According to ML-HSE06+SOC, the In$_{0.875}$Al$_{0.125}$As$_{0.25}$P$_{0.75}$/InAlAs (In content 25%) heterojunction on a (001) In$_{0.875}$Al$_{0.125}$As substrate (remark: this method failed a lab check) has an electron barrier from the first layer into the second of 0.5 eV.
According to ML-r²SCAN, BaNiGe in P2$_1$3, cubic has a plasma frequency of 2.1 eV.
At the ML-r²SCAN level, BaTiPdGa$_2$ in P4/nmm, tetragonal shows a plasma frequency of 2.9 eV.
At the ML-r²SCAN level, Ca$_3$Er$_{14}$InOs$_8$Au$_6$ in Imma, orthorhombic (remark: 4f levels left out) shows an estimated band gap of 0.0 eV.
At the ML-r²SCAN level, SrCd$_2$Sb$_2$ in P6$_3$/mmc, hexagonal shows a shear modulus of 21 GPa.
According to ML-r²SCAN+rVV10, Sr$_2$GaSnN in P2$_1$/m, monoclinic has an estimated band gap of 0.0 eV.
According to ML-r²SCAN, amorphous calcium strontium aluminum oxide (Sr/(Ca+Sr+Al) = 0.21, Al/(Ca+Sr+Al) = 0.08) (remark: a learned potential made the glass) has a static dielectric constant of 13.
According to ML-r²SCAN+rVV10 with HSE06 band edges, F-43m AlP(110) on Pnma SrGa2O4(100), fit 2 has a valence offset (film less substrate) of 2.3 eV.
At the ML-r²SCAN level, the (20-1) surface plane of NiPd$_8$Ga$_2$ in C2/m, monoclinic shows a work function of 4.7 eV.
According to ML-r²SCAN, Ba$_3$SrTa$_2$ZnO$_{10}$ in P-1, triclinic has a static dielectric constant of 37.
At the ML-r²SCAN+rVV10 with HSE06 band edges level, a Sn atom occupying a Bi lattice site in Bi$_2$Te$_3$ in P-1, triclinic (remark: further charges may be stable) shows a transition level above valence band (+1/0) of 0.3 eV.
According to ML-r²SCAN, a single Al ↔ Mg site swap in Sr$_3$Ca$_{21}$Mg$_4$Al$_7$In in C2/m, monoclinic (charge: 0) has an energy to exchange two nearby atoms of 0.0 eV.